Approximate values from a learned model:

glassy As₀.₀₉Sb₀.₄₄Te₀.₃Se₀.₁₇
functional: ML-r2SCAN+rVV10
remark: a learned potential made the glass
Young's modulus of elasticity: 22.5 GPa

K6Li3Fe3Co2F22 (space group Fm-3m)
functional: ML-r2SCAN+U+rVV10
shear elastic modulus: 32.5 GPa